Estimated by a model fitted to DFT

formula, functional, remark, work of separation [J/m²]
Na (110)/Ni2Si (101), ML-estimated r2SCAN+rVV10, "this method has passed no lab check, and failed one on pairs that react", 1.6
fluorite-type PtIn2 (110)/orthorhombic SrSn (111), ML-estimated r2SCAN+rVV10, -, 1.4
P-3m1 MgBr2(0001) on Pna21 ZnCl2(010), ML-estimated r2SCAN+rVV10, -, 0.2
Hf (0001)/Pb-terminated PbTiO3 (100), ML-estimated r2SCAN+rVV10, this method failed a lab check: a work of adhesion's change between two substrates, 1.8
cubic TmAu (110)/trigonal GeO2 (10-11), ML-estimated r2SCAN+rVV10, this method failed a lab check: work of separation, 3
cubic Mg3NF3 (100)/cubic NbRuSb (110), ML-estimated r2SCAN+rVV10, -, 1
cubic LaRh2 (111)/tetragonal Ba4As2O (101), ML-estimated r2SCAN+rVV10, this method failed a lab check: work of separation, 1.5
tetragonal CoPt (100)/413 MAX phase AlTi4N3 (0001), ML-estimated r2SCAN+rVV10, -, 5.7
R-3c InF3(01-12) on P-3m1 BaMg2Bi2(0001), ML-estimated r2SCAN+rVV10, -, 1
I4/m Zr5Te4(110) on Cmce Bi2TeO6(010), ML-estimated r2SCAN+rVV10, this method failed a lab check: work of separation, 2.3
cubic YB12 (111)/B1 KF (100), ML-estimated r2SCAN+rVV10, this method failed a lab check: work of separation, 0.3
rhombohedral As (0001)/orthorhombic RuB2 (001), ML-estimated r2SCAN+rVV10, -, 1.6
chalcopyrite AgInTe2 (110)/monoclinic As2Te3 (001), ML-estimated r2SCAN+rVV10, -, 0.3
Fm-3m Li2O(111) on R-3 ZnGeO3(0001), ML-estimated r2SCAN+rVV10, -, 1.1
D03 LaMg3 (100)/tetragonal Sr4As2O (001), ML-estimated r2SCAN+rVV10, this method failed a lab check: work of separation, 0.9
P63/mmc Be(0001) on Fm-3m ScB12(111), ML-estimated r2SCAN+rVV10, -, 4.5
trigonal SrSb2O6 (10-12)/tetragonal Sr2ZnN2 (001), ML-estimated r2SCAN+rVV10, -, 1.4
cubic ScN (100)/SiC (110) [F-43m], ML-estimated r2SCAN+rVV10, -, 1.3
H-phase Ti2AlN (0001)/tetragonal Dy2O2Te (101), ML-estimated r2SCAN+rVV10, this method failed a lab check: work of separation, 2.3
orthorhombic perovskite SrNbO3 (010)/B1 KF (100), ML-estimated r2SCAN+rVV10, this method failed a lab check: work of separation, 1
P21/c MoO2(010) on C2/m TaAs2(20-1), ML-estimated r2SCAN+rVV10, -, 0.8
orthorhombic Cu2SnTe3 (010)/rhombohedral Ca2PI (10-14), ML-estimated r2SCAN+rVV10, this method failed a lab check: work of separation, 0.6
cubic TbHg (111)/rhombohedral B6P (01-12), ML-estimated r2SCAN+rVV10, this method failed a lab check: work of separation, 3
La (001)/Zr-terminated ZrB2 (0001), ML-estimated r2SCAN+rVV10, "this method has passed no lab check, and failed one on pairs that react", 2.5
orthorhombic LaRh (010)/orthorhombic Ru5Si3 (100), ML-estimated r2SCAN+rVV10, -, 2.9
R-3 Mo3Te4(10-11) on R-3m Sb2Te2Se(0001), ML-estimated r2SCAN+rVV10, this method failed a lab check: work of separation, 0.3
face-centered cubic Th (100)/cubic TmAu (111), ML-estimated r2SCAN+rVV10, -, 2.4
cubic Nb3Sn (100)/tetragonal ZnGa2S4 (100), ML-estimated r2SCAN+rVV10, this method failed a lab check: work of separation, 2
Cmcm VB(010) on I4/mcm Cr5B3(112), ML-estimated r2SCAN+rVV10, -, 5.3
MgCu2-type ScNi2 (110)/tetragonal SrO2 (001), ML-estimated r2SCAN+rVV10, this method failed a lab check: work of separation, 4.9
hexagonal YSi2 (11-20)/tetragonal CuAlSe2 (101), ML-estimated r2SCAN+rVV10, this method failed a lab check: work of separation, 0.9
tetragonal FeNi (001)/orthorhombic CoB (001), ML-estimated r2SCAN+rVV10, -, 4.7